Surrogate-model predictions

zinc blende gallium(III) arsenide in F-43m, cubic, complex of Ca on the Ga site and an interstitial Co atom by ML-estimated HSE06 → binding energy (positive if they attract) (Fermi level at the conduction band's bottom) 0.47 eV
4H-SiC in P63mc, Cl on C's site next to interstitial Si by ML-predicted HSE06 → binding energy (positive if they attract) (Fermi level at the conduction band's bottom) 2.78 eV
monoclinic HfO2 in P21/c, Be on Hf's site next to Y on Hf's site by ML-estimated HSE06 → binding energy (positive if they attract) (Fermi level at the host's own trapped hole's level) 1.19 eV
alpha-quartz silicon dioxide in P3221, trigonal, complex of an interstitial C atom and an interstitial H atom by surrogate HSE06 → binding energy (positive if they attract) (Fermi level at the conduction band's bottom) -0.52 eV
wurtzite aluminium nitride in P63mc, hexagonal, complex of As on the Al site and Be on the Al site by ML-HSE06 → binding energy (positive if they attract) (Fermi level at the valence band's top) 0.21 eV
beta-gallia, complex of S on the O site and an O self-interstitial by ML-estimated HSE06 → binding energy (positive if they attract) (S_O(+4) + O_i(0) → S_O–O_i(+4)) 2.26 eV
α-aluminium oxide, complex of Zr on the Al site and an interstitial C atom by ML-predicted HSE06 → binding energy (positive if they attract) (Zr_Al(+1) + C_i(+4) → Zr_Al–C_i(+5)) -1.64 eV
zinc blende aluminium arsenide, complex of F on the As site and an interstitial Cu atom by ML-predicted HSE06 → binding energy (positive if they attract) (F_As(-2) + Cu_i(+1) → F_As–Cu_i(-1)) 1.79 eV
bixbyite indium sesquioxide, complex of B on the In site and an interstitial Cr atom by estimated HSE06 → binding energy (positive if they attract) (B_In(0) + Cr_i(+1) → B_In–Cr_i(+1)) 1.14 eV
B4 zinc(II) oxide, complex of N on the O site and Ta on the Zn site by surrogate HSE06 → binding energy (positive if they attract) (between neutral defects) 2.43 eV
elemental silicon-I, complex of a Si vacancy and an interstitial Co atom by ML-predicted HSE06 → binding energy (positive if they attract) (v_Si(-2) + Co_i(+1) → v_Si–Co_i(-1)) 2.04 eV